Estimates for ideal, clean interfaces

When V6Si5(011) grown on Nb2B3(010) is calculated with ML-estimated r2SCAN+rVV10, the W_sep is 4.16 J/m2.

We ran ML-estimated r2SCAN+rVV10 on HfSi2(010) grown on Rb2TeCl6(111) (remark: this method failed a lab check: work of separation) and found that its W_sep is 1.71 J/m2.

When ThN(100) grown on ZrGe2(001) is calculated with ML-estimated r2SCAN+rVV10, the W_sep is 2.1 J/m2.

When P21/c MoO2(010) on P-3m1 Ta2C(01-11) is calculated with ML-estimated r2SCAN+rVV10, the W_sep is 2.57 J/m2.

We ran ML-estimated r2SCAN+rVV10 on F-43m TiCoSb(110) on Fd-3m Lu2Ti2O7(110) and found that its W_sep is 1.24 J/m2.

When ZrSe3(001) grown on AlInN2(100) [wurtzite (11-20)] is calculated with ML-estimated r2SCAN+rVV10, the W_sep is 0.49 J/m2.

We ran ML-estimated r2SCAN+rVV10 on CoSi(110) grown on PdHg(101) and found that its W_sep is 2.3 J/m2.

When a Bi(0001) coating on NaCl(001) (rock salt structure) is calculated with ML-estimated r2SCAN+rVV10 (remark: this method failed a lab check: a work of adhesion's change between two substrates), the W_sep is 0.22 J/m2.

When ZrN(100) grown on rhombohedral MoS2(0001) is calculated with ML-estimated r2SCAN+rVV10 (remark: this method failed a lab check: work of separation), the W_sep is 1.12 J/m2.

When Fm-3m Ag(111) on Pm-3m Po(100) is calculated with ML-estimated r2SCAN+rVV10, the W_sep is 1.14 J/m2.

When YbHg(111) grown on Sc3InN(110) is calculated with ML-estimated r2SCAN+rVV10, the W_sep is 1.9 J/m2.

We ran ML-estimated r2SCAN+rVV10 on Fd-3m C(111) on P-3m1 CaMg2N2(0001) and found that its W_sep is 1.84 J/m2.

When NdGa2(10-11) grown on tetragonal PbTiO3(100) is calculated with ML-estimated r2SCAN+rVV10 (remark: this method failed a lab check: work of separation), the W_sep is 2.1 J/m2.

We ran ML-estimated r2SCAN+rVV10 on K2SiF6(111) grown on ZnSnF6(01-12) and found that its W_sep is 0.25 J/m2.

When Nb2GaC(0001) grown on Bi2O2S(110) is calculated with ML-estimated r2SCAN+rVV10 (remark: this method failed a lab check: work of separation), the W_sep is 3.11 J/m2.

We ran ML-estimated r2SCAN+rVV10 on monoclinic MoO2(100) grown on Te2O5(10-1) (remark: this method failed a lab check: work of separation) and found that its W_sep is 2.58 J/m2.

When P63/mmc Ti3AlC2(0001) on P-3m1 ZrS2(0001) is calculated with ML-estimated r2SCAN+rVV10 (remark: this method failed a lab check: work of separation), the W_sep is 2.65 J/m2.

When a Sb(0001) coating on ReB2(10−10) (rhenium diboride structure) is calculated with ML-estimated r2SCAN+rVV10 (remark: this method has passed no lab check, and failed one on pairs that react), the W_sep is 1.71 J/m2.

We ran ML-estimated r2SCAN+rVV10 on HfB2(0001) grown on Nb2O5(100) (remark: this method failed a lab check: work of separation) and found that its W_sep is 3.53 J/m2.

When CsPbF3(100) grown on Sc2O3(100) is calculated with ML-estimated r2SCAN+rVV10, the W_sep is 1.68 J/m2.

We ran ML-estimated r2SCAN+rVV10 on Pca21 PtGeSe(100) on P-4m2 CdZnTe2(001) [zincblende (100)] and found that its W_sep is 0.84 J/m2.

When Nb3Au(100) grown on TiAlN2(001) [rock salt (100)] is calculated with ML-estimated r2SCAN+rVV10, the W_sep is 2.96 J/m2.

We ran ML-estimated r2SCAN+rVV10 on LaMg3(110) grown on ZrS(001) and found that its W_sep is 1.01 J/m2.

When Ti3O(10-11) grown on Ti2AlN(0001) is calculated with ML-estimated r2SCAN+rVV10, the W_sep is 3.82 J/m2.